# A fitted model's guesses for materials that may not exist (not simulated directly)

## zinc oxide (ZnO) (#186), Li_{Zn} center
ML-DD-RSH-CAM results
remark: further charges may be stable
(-/0) level relative to the valence band maximum: 1.29 eV

## Mg4Te3O (#31), V_{Te} center
ML-DD-RSH-CAM results
remark: further charges may be stable
(-/0) level relative to the valence band maximum: 3.25 eV

## Cd5Cu6Ge3Te6S8 (#2), Li_{Cd} center
ML-HSE06 results
remark: further charges may be stable
(-/0) level relative to the valence band maximum: 0.06 eV

## Bi2O2(SeO3) (Aem2), C on O's site
ML-HSE06 results
remark: further charges may be stable
(-/0) level relative to the valence band maximum: 2.36 eV

## aluminum antimonide (AlSb) (#186), Ni_{Al} center
ML-DD-RSH-CAM results
remark: further charges may be stable
(-/0) level relative to the valence band maximum: 0.21 eV

## Cu2HgBeO5 (#14), Be_{Cu} center
ML-r2SCAN+rVV10 with HSE06 band edges results
remark: further charges may be stable
(-/0) level relative to the valence band maximum: 0.78 eV

## Al5C3N (P63/mmc), Mg on Al's site
ML-HSE06 results
remark: further charges may be stable
(-/0) level relative to the valence band maximum: 0.06 eV

## BaSe3 (P-421m), N on Se's site
ML-r2SCAN+rVV10 with HSE06 band edges results
remark: further charges may be stable
(-/0) level relative to the valence band maximum: 1.15 eV